This document contains no calculations or measurements, only machine-learned estimates of what each named method would give. Some random noise has been added.

The ML-estimated r²SCAN+rVV10 data give the interfacial work of separation for the Co(0001)-on-VB(111) interface carrying a sheet density of 8.6e14 Cl atoms per cm² (remark: this method has passed no lab check, and failed one on pairs that react) as 0.82 J/m^2.
Using ML-estimated HSE06, we find that the cluster binding energy (isolated neutral vacancy and dopants minus the neutral cluster) for the vacancy-dopant cluster S2MgV in Ge is about 6.1 eV.
The ML-estimated HSE06 prediction for the binding energy (positive if they attract) (between neutral defects) of Mn on In's site next to interstitial S in InGaZnO4 (P2/m, an ordered alloy) is 1.64 eV.
Evaluating the pair binding energy for neutral pair from neutral constituents (energy released on pairing) for a defect pair of a chromium substitutional and a phosphorus substitutional in α-Ge with ML-estimated HSE06 gives 1.2 eV.
Property: solute segregation energy (energy with the dopant at its preferred interface site less that with it in the semiconductor); system: the Ca₅Ge₃/Si(110) interface with a single Co interstitial (remark: an idealized interface); ML-estimated r²SCAN value: -2.3 eV.
Within ML-estimated HSE06, the E<sub>bind</sub> (neutral pair from neutral constituents, positive = bound) for a missing aluminum atom next to the zinc interstitial in B3 AlAs comes to 4.79 eV.
As for a layer of Ag(111) on a substrate of TiN(110) with 0.70 ML of N sandwiched between them (remark: not checked against measurements), the separation energy per unit area (after relaxation, impurity kept on the side that minimizes the energy) with ML-estimated r²SCAN comes out at 1.5 J/m^2.
For Pb(001) on TiO2-terminated SrTiO₃(001) with S at 1.00 monolayer coverage where the two meet (remark: not checked against measurements), the relaxed interfacial work of separation at the ML-estimated r²SCAN level of theory is 0.1 J/m^2.
With the ML-estimated r²SCAN functional, the work of separation (relaxed, with the impurity staying on whichever surface gives the lower energy) for Nb(110) on SrO-terminated SrTiO₃(001) with 11.2 atoms/nm² of H trapped beneath the film (remark: not checked against measurements) works out to about 0.4 J/m^2.
The ML-estimated HSE06 functional places the interstitial-to-cluster binding energy for the defect in Si-I made by adding one Ti atom in an interstitial position to the Ga2V complex (remark: all defects neutral) at 2.24 eV.
The ML-estimated r²SCAN result for the interfacial work of separation (both surfaces relaxed, impurity retained by the one that binds it more strongly) of the Au(001)/Pd₂Si(0001) junction incorporating P at 13.8 atoms per nm² (remark: not checked against measurements) is about 1.2 J/m^2.
The binding energy (energy cost of separating the pair) for neutral pair from neutral constituents for vanadium on Si's site next to interstitial Cu in 3C-SiC (F-43m), according to ML-estimated HSE06, is 0.71 eV.
Result for Re(0001) in contact with Hf-terminated SrHfO₃(010) across an interface containing 1.2e15 atoms/cm² of Mn (remark: this method failed a lab check: a work of adhesion's change between two substrates), ML-estimated r²SCAN+rVV10 level, work of separation after relaxation: 2.52 J/m^2.
The binding energy (positive if they attract) (between neutral defects) that ML-estimated HSE06 assigns to Ca on Si's site next to interstitial Cr in zinc-blende SiGe (F-43m, an ordered alloy) is about 1.88 eV.
Applied to the Sr(001)/Ti-terminated TiB₂(0001) stack with O at 2.7 atoms per nm² between the layers (remark: not checked against measurements), ML-estimated r²SCAN gives the relaxed work of separation (impurity left on the energetically preferred surface) as about 1.5 J/m^2.
